Estimates only: a machine-learned model predicted what each named method would give, and no value below is a calculation or measurement. Some random noise has been added.

Result for a complex of the Pd interstitial and the Fe interstitial at nearest-neighbour separation in silicon (remark: all defects neutral), ML-estimated HSE06 level, pair binding energy: 0.82 eV.
According to ML-estimated HSE06, the incremental binding energy (separate cluster and interstitial minus the combined complex, all neutral) for a vacancy with four Ge on neighbouring lattice sites in Si after capturing the Mo interstitial equals 2.5 eV.
The interstitial-to-cluster binding energy that ML-estimated HSE06 assigns to an interstitial Ag atom trapped by a complex of one vacancy and one Te on adjoining lattice sites in Si (Fd-3m) (remark: all defects neutral) is 4.1 eV.
The table lists the ML-estimated HSE06 pairwise binding energy for the first-neighbour pair formed by a single Fe interstitial and one Ta atom in place of a host Ge atom in SiGe, ordered as zinc blende (the real alloy is random) (remark: all defects neutral) as about 1.4 eV.
Note that the ML-estimated HSE06 pair binding strength (energy by which the neutral pair lies below its separate neutral constituents) for Mn occupying one Si site and the Ga_Ge substitutional defect in adjacent positions in the SiGe, ordered as zinc blende (the real alloy is random) lattice is 0.3 eV.
The ML-estimated HSE06 neutral-pair binding energy (positive when the pair is more stable than its separate neutral parts) for a defect pair in SiGe, ordered as zinc blende (the real alloy is random) with a single Y atom replacing Ge next to the Se_Ge substitutional defect is 1.6 eV.
Applied to the Hf-on-Si substitution next to substitutional Zn in silicon, ML-estimated HSE06 gives the neutral-pair binding energy (positive when the pair is more stable than its separate neutral parts) as 1.05 eV.
When the defect in Ge (Fd-3m) made by adding interstitial Pd to a vacancy decorated with three Ga on adjacent substitutional sites is treated with ML-estimated HSE06, the capture energy (drop in energy on adding one neutral interstitial to the neutral cluster) is 3.0 eV.
For Zr occupying one Ge site as a nearest neighbour of one Au atom in place of a host Si atom in SiGe, the binding energy (neutral pair relative to its separate neutral parts, positive if bound) expected from ML-estimated HSE06 is 1.12 eV.
ML-estimated HSE06 puts the total binding energy for a vacancy decorated with three Ga and one Be on adjacent substitutional sites in silicon (remark: all defects neutral) at 5.3 eV.
The short answer is that the ML-estimated HSE06 neutral complex binding energy for the Fe_Ge substitutional defect with B occupying one Si site as its nearest neighbour in SiGe (F-43m) is 0.47 eV.
